Surrogate-model predictions

compound; space group; system; method; remark; result
wurtzite AlN; P63mc; tin atom occupying an aluminum lattice site paired with a zinc atom occupying an aluminum lattice site; ML-estimated HSE06; shallow levels aren't counted; transition level above valence band (+1/0) 0.41 eV
o-HfO2; Pca21; tantalum atom occupying a hafnium lattice site paired with an iron interstitial defect; ML-predicted HSE06; shallow levels aren't counted; transition level above valence band (+1/0) 4.52 eV
zinc-blende GaAs; F-43m; arsenic-on-gallium antisite defect paired with an indium atom occupying a gallium lattice site; estimated HSE06; shallow levels aren't counted; transition level above valence band (+1/0) 0.81 eV
alpha-quartz SiO2; P3221; C on O's site next to interstitial Li; surrogate HSE06; shallow levels aren't counted; transition level above valence band (0/-1) 4.35 eV
cubic CdTe; -; fluorine atom occupying a tellurium lattice site paired with a molybdenum atom occupying a cadmium lattice site; estimated HSE06; shallow levels aren't counted; transition level above valence band (+2/+1) 0.36 eV
CaF2; Fm-3m; vacancy of F next to interstitial Ni; ML-estimated HSE06; shallow levels aren't counted; transition level above valence band (+2/+1) 4.31 eV
theta-Al2O3; -; beryllium atom occupying an aluminum lattice site paired with a bromine atom occupying an oxygen lattice site; ML-estimated HSE06; shallow levels aren't counted; transition level above valence band (+2/+1) 0.38 eV
B1 MgO; -; fluorine interstitial defect paired with a hydrogen interstitial defect; ML-predicted HSE06; shallow levels aren't counted; transition level above valence band (+1/0) 0.47 eV
cubic C; Fd-3m; sulfur on a lattice site paired with vanadium on a lattice site; ML-HSE06; shallow levels aren't counted; transition level above valence band (+1/0) 3.91 eV
monoclinic ZrO2; P21/c; K on Zr's site next to Sr on Zr's site; estimated HSE06; shallow levels aren't counted; transition level above valence band (-3/-5) 2.46 eV
wurtzite GaN; P63mc; magnesium atom occupying a gallium lattice site paired with a vanadium interstitial defect; estimated HSE06; shallow levels aren't counted; transition level above valence band (+2/+1) 1.81 eV
2H-WS2; -; fluorine atom occupying a sulfur lattice site paired with a germanium atom occupying a tungsten lattice site; ML-predicted HSE06; shallow levels aren't counted; transition level above valence band (0/-1) 0.08 eV